Estimates, from a fitted model

compound | ML-estimated bandgap [electron-volts]
AgGeSbS4 | 2.04
K2HgTe2 | 1.90
LiSbNi2O4 | 2.60
Ce2.95Nd0.05CoGaS7 (P63) | 1.71
LiCr5Se8 | 0.78
Ag2Hg0.9Ni0.1O2 | 1.67
In0.74Ga0.26Sb0.3As0.7 | 0.35
Sr6Hf6Ru4N6O17 | 1.25
TbSi4H6O6Cl | 6.06
In4P4Sb | 0.98
ZnGe0.6Sn0.4P2 | 1.86
ZnGa4Sb4Se | 0.91
BaCuSbTe3 | 0.83
KTb0.95Nd0.05S2 | 3.69
Sc4FeCoO8 | 2.80
In5GeSb3Se | 0.30
NaDyTe2 | 2.12
NaInS1.52Se0.48 | 2.87
Gd2WO6 | 4.05
RbGa3P2O10 | 5.69
Cs3BiSbBr9 | 2.39
Cs2Hg3Br8 (Cm, monoclinic) | 3.06
Ge0.47Sn0.53S | 1.36
In0.56Ga0.44CuSe2 | 1.25